Q: What does ML-r2SCAN+U give for a neutral O vacancy in CoMn2AuO6 (C2/m) (O-rich)?
A: The formation enthalpy is 2.77 eV.

Q: What does ML-r²SCAN give for V_Se^{0} in Zr3GeBi2H6Se8 (#7) (Se-rich)?
A: The formation enthalpy is 1.85 eV.

Q: What does ML-r2SCAN+U give for a neutral O vacancy in RbNaMnAs2O6 (P21/c) (O-rich)?
A: The formation enthalpy is 2.83 eV.

Task: estimate the ML-r2SCAN+U result for V_Hg^{0} in HgFeF5 (#14) (Hg-rich).
Answer: formation enthalpy 5.47 eV

Task: estimate the ML-r2SCAN+rVV10 result for V_Hf^{0} in Hf2Mg3US6 (#194) (Hf-rich).
Answer: formation enthalpy 1.60 eV

Task: estimate the ML-PBEsol result for Vac_V^{0} in γ-brass V5Al8 (V-rich).
Answer: formation enthalpy 1.54 eV

Q: What does ML-r2SCAN+rVV10 give for V_Cu^{0} in BaCu2S2 (#141) (Cu-rich)?
A: The formation enthalpy is 0.99 eV.

Q: What does ML-r²SCAN give for V_Zn^{0} in Cd2ZnTe2Se (#36) (Zn-rich)?
A: The formation enthalpy is 2.93 eV.

Task: estimate the ML-r²SCAN result for V_Al^{0} in Mg9In2Al (#123) (Al-rich).
Answer: formation enthalpy 0.95 eV

Q: What does ML-r2SCAN+rVV10 give for a neutral Nb vacancy in Nb4P3N (P63/mmc) (Nb-rich)?
A: The formation enthalpy is 3.21 eV.

Q: What does ML-r²SCAN give for V_Ca^{0} in CaO2 (#205) (Ca-rich)?
A: The formation enthalpy is 8.71 eV.

Task: estimate the ML-r²SCAN result for V_La^{0} in La2Pt3Ga5 (#72) (La-rich).
Answer: formation enthalpy 4.34 eV

Q: What does ML-r²SCAN give for V_Zn^{0} in MnZn15 (#187) (Zn-rich)?
A: The formation enthalpy is 0.15 eV.

Task: estimate the ML-r2SCAN+rVV10 result for V_B^{0} in CsRb2BP2 (#15) (B-rich).
Answer: formation enthalpy 1.43 eV

Q: What does ML-r²SCAN give for V_Sb^{0} in IrSb (#62) (Sb-rich)?
A: The formation enthalpy is 2.17 eV.

Q: What does ML-r2SCAN+rVV10 give for V_Mg^{0} in SbMg2 (#194) (Mg-rich)?
A: The formation enthalpy is -0.15 eV.